Po(100) with a Lu2SiO5(11-1) overlayer | ML-r2SCAN+rVV10 (remark: this method failed a lab check) | work of separation: 0.56 J/m²
TiSi2(111) (Fddd) with a ZnSe(110) overlayer, lattice match 2 | ML-r2SCAN+rVV10 (remark: this method failed a lab check) | work of separation: 0.73 J/m²
t-HfO2(100) with a MgAu(110) overlayer | ML-r2SCAN+rVV10 (remark: this method failed a lab check) | work of separation: 1.37 J/m²
SnSb2Te4(0001) with a TaGe2(0001) overlayer | ML-r2SCAN+rVV10 (remark: this method failed a lab check) | work of separation: 0.90 J/m²
Fm-3m ZrO2(110) on P63/mmc Ti2AlN(0001) | ML-r2SCAN+rVV10 (remark: this method failed a lab check) | work of separation: 2.81 J/m²
SnS3(001) (P2_1/m) with a PrMg(110) overlayer | ML-r2SCAN+rVV10 (remark: this method failed a lab check) | work of separation: 3.17 J/m²
AlP(110) with a MoB2(10-14) overlayer, lattice match 3 | ML-r2SCAN+rVV10 (remark: this method failed a lab check) | work of separation: 1.80 J/m²
ScAlO3(100) with a RbI(100) overlayer | ML-r2SCAN+rVV10 (remark: this method failed a lab check) | work of separation: 0.47 J/m²